The (101) surface of Ni$_{3}$Hf$_{2}$Sb$_{4}$ in Cmce was studied in ML-DFT (r2SCAN), where its surface formation energy equals 0.77 J/m2.